Surrogate-model predictions for materials that may not exist:

zinc zirconium tantalum oxide ZnZrTa₂O₈ in P1̄, No. 2, neutral point defect V_Zn, Zn-rich by ML-r2SCAN => energy of formation 6.3 eV
Ba₂NiSi₂O₇ in P4̄2₁m, No. 113, neutral point defect V_Ni, Ni-rich by ML-r2SCAN => energy of formation 4.6 eV
O₃Ag₄Ga₄ in Immm, No. 71, neutral point defect V_O, O-rich by ML-r2SCAN => energy of formation 3.2 eV
lithium thulium germanide Li₂Tm₃Ge₃ in Cmcm, No. 63, neutral point defect V_Li, Li-rich by ML-r2SCAN => energy of formation 1.2 eV
strontium bismuth telluride Sr₂Bi₂Te₅ in P3̄m1, No. 164, neutral point defect V_Te, Te-rich by ML-r2SCAN+rVV10 => energy of formation 2.1 eV
Sc7HfAg4In4 in P-43m, neutral In vacancy, In-rich by ML-r2SCAN => energy of formation 2.9 eV
potassium neodymium dysprosium oxide K₄NdDy₃O₈ in R3̄m, No. 166, neutral point defect V_O, O-rich by ML-r2SCAN+rVV10 => energy of formation 7.1 eV
CaNiGa intermetallic in Pnma, No. 62, neutral point defect V_Ga, Ga-rich by ML-r2SCAN => energy of formation 1.9 eV
Bi(PO₃F)(IO₃) in P2₁/c, No. 14, neutral point defect V_O, O-rich by ML-r2SCAN => energy of formation 2.1 eV
MgSeS₄ in Cmcm, No. 63, neutral point defect V_Se, Se-rich by ML-r2SCAN => energy of formation 0.7 eV
lanthanum scandium iron nitride LaSc₃Fe₂N₆ in P1̄, No. 2, neutral point defect V_N, N-rich by ML-r2SCAN => energy of formation 1.5 eV
BaPtSb in P-6m2, neutral Ba vacancy, Ba-rich by ML-r2SCAN+rVV10 => energy of formation 4.8 eV